tetragonal ScNi3Sn (space group I4mm) / ML-DFT (r2SCAN) / vm 2.6 km s⁻¹
monoclinic Sr2MnSnO6 (space group Cm) / ML-r2SCAN+U / vm 4.2 km s⁻¹
tetragonal Hf4Zn2ZrSn (space group P4/mmm) / ML-DFT (r2SCAN) / vm 2.2 km s⁻¹
tetragonal YMnGe5 (space group P4/mmm) / ML-DFT (r2SCAN) / vm 2.7 km s⁻¹
orthorhombic SrMnN2 (space group Cmce) / ML-DFT (r2SCAN) / vm 2.8 km s⁻¹
cubic TiCu4In (space group F-43m) / ML-DFT (r2SCAN) / vm 2.9 km s⁻¹
tetragonal Mn3Co4Si (space group P4/mmm) / ML-DFT (r2SCAN) / vm 4.4 km s⁻¹
RbO3 (space group P21/c) / ML-DFT (r2SCAN) / vm 1.9 km s⁻¹
Ba2AgGa (space group P21/m) / ML-DFT (r2SCAN) / vm 1.5 km s⁻¹
IrPdZn6 (space group Pmm2) / ML-DFT (r2SCAN) / vm 2.4 km s⁻¹
orthorhombic Zr6Sc5Al4Ag4 (space group Imm2) / ML-DFT (r2SCAN) / vm 3.1 km s⁻¹
cubic Ag6Sb2OC (space group Fm-3m) / ML-DFT (r2SCAN) / vm 1.8 km s⁻¹